None of the values below was calculated or measured; each is a machine-learned estimate of what the named method would yield. Some random noise has been added.

The value we adopt for the ML-predicted r²SCAN+rVV10 work of separation of La(111)/TaB(111) with a sheet density of 8.8e14 Cl atoms per cm² between film and substrate (remark: this method has passed no lab check, and failed one on pairs that react) is 1.06 J/m^2.
Note that the ML-predicted r2SCAN work of separation (relaxed separated slabs minus the joined interface, per unit area, with the impurity on its preferred side) for Sr(001) bonded to Ti-terminated Ti5Si3(0001) with 8.4 Cl atoms per square nanometre in between (remark: not checked against measurements) is about 0.7 J/m^2.
This section concerns the Nb(110)/HfSi2(111) stack with F at a coverage of 0.27 ML between the layers (remark: this method has passed no lab check, and failed one on pairs that react), whose interfacial work of separation (both surfaces relaxed, impurity retained by the one that binds it more strongly) in ML-predicted r²SCAN+rVV10 is 2.74 J/m^2.
For the film-substrate work of separation (including relaxation, with the impurity remaining on the surface where it is more stable) for Ni(111) in contact with WO3(010) across an interface containing 1/4 ML of F (remark: this method failed a lab check: a work of adhesion's change between two substrates), the ML-predicted r²SCAN+rVV10 value is 1.0 J/m^2.
Estimated relaxed interfacial work of separation for a film of Re(0001) on VB(111) with Cl at an areal density of 13.3 nm^-2 at the interface (remark: this method has passed no lab check, and failed one on pairs that react) (ML-predicted r²SCAN+rVV10): 2.46 J/m^2.
Within ML-predicted r2SCAN, the relaxed work of adhesion for Ag(111) bonded to Ru-terminated RuSi(111) with 1.4e15 C atoms per square centimetre in between (remark: not checked against measurements) comes to about 1.2 J/m^2.
The ML-predicted r²SCAN+rVV10 data give the work of separation after relaxation for W(110) on polar orthorhombic hafnia-structured ZrO2(110) with an amount of C equivalent to 2/3 ML between them (remark: this method failed a lab check: a work of adhesion's change between two substrates) as 1.2 J/m^2.
If ML-predicted r²SCAN+rVV10 is used for Pb(111) deposited over 11.0 C atoms per square nanometre on Ti-terminated Ti2AlC(0001) (remark: this method has passed no lab check, and failed one on pairs that react), the resulting relaxed separation energy per unit area is 1.01 J/m^2.
The relaxed work of separation obtained with ML-predicted r2SCAN for a film of Ta(110) on tetragonal zirconia-structured ZrO2(101) with 10.3 O atoms per square nanometre at the interface (remark: not checked against measurements) is about 1.12 J/m^2.
If ML-predicted r²SCAN+rVV10 is used for Fe(110) on Pt-terminated PtCoO2(0001) with 8.8e14 atoms/cm² of H where the two meet (remark: this method has passed no lab check, and failed one on pairs that react), the resulting work of separation (relaxed separated slabs minus the joined interface, per unit area, with the impurity on its preferred side) is 3.9 J/m^2.
At the ML-predicted r²SCAN+rVV10 level, the work of separation after relaxation for the Ag(001)/BeAl2O4(100) stack with 4.1e14 atoms/cm² of Mg between the layers (remark: this method failed a lab check: a work of adhesion's change between two substrates) is about 2.5 J/m^2.
According to ML-predicted r²SCAN+rVV10, the relaxed separation work for the Au(001)/Sc2O3(110) stack with H at a dose of 5.9e14 cm^-2 between the layers (remark: this method failed a lab check: a work of adhesion's change between two substrates) equals 1.1 J/m^2.
ML-predicted r²SCAN+rVV10 puts the separation energy per unit area (after relaxation, impurity kept on the side that minimizes the energy) for a film of Ag(001) on WSi2(001) with 8.7 atoms of B per square nanometre at the interface (remark: this method has passed no lab check, and failed one on pairs that react) at 1.9 J/m^2.
Next is Ir(111) bonded to corundum-structured Al2O3(01-12) with O at a coverage of 0.87 ML in between (remark: not checked against measurements), where ML-predicted r2SCAN puts the relaxed work of separation (impurity left on the energetically preferred surface) at 0.4 J/m^2.
As for Ir(111) on OsO2(110) with 0.60 ML of S where the two meet (remark: not checked against measurements), the film-substrate work of separation (including relaxation, with the impurity remaining on the surface where it is more stable) with ML-predicted r2SCAN comes out at 1.0 J/m^2.
The ML-predicted r²SCAN+rVV10 work of separation after relaxation for Ga(010) deposited over 12.5 Cr atoms per square nanometre on CoSi(001) (remark: this method has passed no lab check, and failed one on pairs that react) is 3.7 J/m^2.
Result for Au(111) bonded to Si-terminated La2SiO5(010) with 0.82 ML of H in between (remark: this method failed a lab check: a work of adhesion's change between two substrates), ML-predicted r²SCAN+rVV10 level, relaxed work of adhesion: 0.55 J/m^2.
